Predictions of a model fitted to DFT for known or invented materials.

Y8PtSb3Te4 (space group R-3m, No. 166) by ML-r2SCAN+rVV10 => figure of merit ρ_0λ 40.4 ×10⁻¹⁶ Ω m²
SmPdTl (space group P-62m, No. 189) by ML-DFT-r2SCAN => figure of merit ρ_0λ 17.2 ×10⁻¹⁶ Ω m²
Mg5Ga2Cu2Sn4 (space group Pmma, No. 51) by ML-DFT-r2SCAN => figure of merit ρ_0λ 14.7 ×10⁻¹⁶ Ω m²
Ti5MnCo4 (space group P4/mmm, No. 123) by ML-DFT-r2SCAN => figure of merit ρ_0λ 14.6 ×10⁻¹⁶ Ω m²
Sc2GaZn (space group Pmma, No. 51) by ML-DFT-r2SCAN => figure of merit ρ_0λ 17.3 ×10⁻¹⁶ Ω m²
Sc2Mo (space group P4/nmm, No. 129) by ML-DFT-r2SCAN => figure of merit ρ_0λ 20.4 ×10⁻¹⁶ Ω m²
La3Ni2Pt2Si4 (space group Immm, No. 71) by ML-DFT-r2SCAN => figure of merit ρ_0λ 16.3 ×10⁻¹⁶ Ω m²
La5Ga4Al (space group P4/mmm) by ML-DFT-r2SCAN => figure of merit ρ_0λ 28.2 ×10⁻¹⁶ Ω m²